Estimates for ideal, clean interfaces

Fm-3m Cs$_2$TeBr$_6$(111) with a P6$_3$/mmc Ti$_2$GaN(0001) overlayer / ML-predicted r²SCAN+rVV10 (remark: this method failed a lab check: work of separation) / work of separation 1.8 J/m²
R-3m GaGeTe(0001) with a C2/m As$_2$Te$_3$(001) overlayer / ML-predicted r²SCAN+rVV10 / work of separation 0.3 J/m²